Estimates for ideal, clean interfaces

GaAs(110) [F4̄3m]/Ba₃V₂O₈(0001) [R3̄m] interface | ML-estimated r2SCAN+rVV10 | work of separation: 0.3 J/m²
F-43m GaP(100) on F-43m CdSe(100) | ML-estimated r2SCAN+rVV10 | work of separation: 0.9 J/m²
ScAl₃(100) [Pm3̄m]/Co₂FeAl(110) [Fm3̄m] interface | ML-estimated r2SCAN+rVV10 | work of separation: 3.6 J/m²
ZnWO₄(110) [P2/c]/Nd₂O₃(0001) [P3̄m1] interface | ML-estimated r2SCAN+rVV10 | work of separation: 1.6 J/m²